glassy HfO2–B2O3–MgO (63.3 mol% HfO2, 13 mol% B2O3, 23.7 mol% MgO) was studied in ML-r²SCAN (remark: a learned potential made the glass), where its εs equals 14.2.
The (021) surface of Cs16SrCd7I8Br24 (Cm) was studied in ML-r²SCAN, where its surface energy γ equals 0.12 J m⁻².
Within ML-r2SCAN+rVV10, B5As2P5I10N3Cl15 (C2/c, monoclinic) is found to have an effective mass (holes) of 6.3 m₀.
A neutral S vacancy in ZnSn3Bi2PtS12 (Fd-3m) (S-rich) was studied in ML-r²SCAN, where its E_form equals 1.32 eV.
Within ML-r2SCAN+rVV10, P3112 V6C5(0001) on Pm-3m YMg(111) (remark: this method failed a lab check) is found to have a work of separation (WoS) of 3.80 J m⁻².
Within ML-r2SCAN+rVV10, C4H6O7Ra (P21, monoclinic) is found to have a conduction-band effective mass of 5.7 m₀.
Sr3NdF9 (P4mm, tetragonal) (T/K = 300) was studied in ML-r²SCAN, where its kL (no isotope scattering) equals 2.80 W/m-K.
Within ML-r2SCAN+rVV10, Fm-3m BaTe(100) on Pnma Ca2Ge(100), fit 2 (remark: this method failed a lab check) is found to have a work of separation (WoS) of 0.66 J m⁻².
Mg5Ag4Ge (P4/mmm) was studied in ML-r²SCAN, where its Drude plasma frequency calculated with r2SCAN equals 7.14 eV.
Al4Y9O26 (P3c1) was studied in ML-r2SCAN+U+rVV10, where its estimated bandgap equals 0.47 eV.
Within ML-r²SCAN, Ga2AlAsTe3(010) (Cm, monoclinic) is found to have a surface energy γ of 0.42 J m⁻².
Within ML-r²SCAN, Sr2Mg12AlBi6Pt3 (P-3m1, trigonal) is found to have an elastic shear modulus of 24.1 GPa.
Within ML-r2SCAN and r2SCAN+rVV10, zirconium tetrabromide (ZrBr4) (P2/c, monoclinic) is found to have an electronic dielectric constant of 3.85.
TaSi (I41/amd, tetragonal) was studied in ML-r²SCAN, where its elastic shear modulus equals 115 GPa.
La7Sb(110) (Fm-3m, cubic) was studied in ML-r2SCAN+rVV10, where its vacuum work function equals 2.94 eV.
NbIr(110) covered by TaSi2(0001) was studied in ML-r2SCAN+rVV10 (remark: this method failed a lab check), where its work of separation (WoS) equals 5.19 J m⁻².